Estimated by a model fitted to DFT

cubic Ca3BiN (110) covered by cubic CuBr (110) | ML-estimated r2SCAN+rVV10 | work of separation: 0.65 J m-2
tetragonal Ba4Sb2O (001) covered by cubic ZnS (100) | ML-estimated r2SCAN+rVV10 | work of separation: 1.56 J m-2
Al(001) on V2O5(001) (shcherbinaite structure) | ML-estimated r2SCAN+rVV10 (remark: this method failed a lab check: a work of adhesion's change between two substrates) | work of separation: 2.21 J m-2
film of Sc (0001) on Ta-ended Ta2N (0001) | ML-estimated r2SCAN+rVV10 (remark: this method has passed no lab check, and failed one on pairs that react) | work of separation: 3.94 J m-2
tetragonal CuInSe2 (101) covered by hexagonal NbAu2 (10-10) | ML-estimated r2SCAN+rVV10 (remark: this method failed a lab check: work of separation) | work of separation: 2.27 J m-2
film of Hf (0001) on Ta-ended TaB2 (0001) | ML-estimated r2SCAN+rVV10 (remark: this method has passed no lab check, and failed one on pairs that react) | work of separation: 4.8 J m-2
scheelite-type CaZnF4 (112) covered by orthorhombic Pt3Ge2 (100) | ML-estimated r2SCAN+rVV10 (remark: this method failed a lab check: work of separation) | work of separation: 0.73 J m-2
Pm-3m SrTiO3(110) on P-4m2 AlInP2(112) [zincblende (110)] | ML-estimated r2SCAN+rVV10 | work of separation: 1.47 J m-2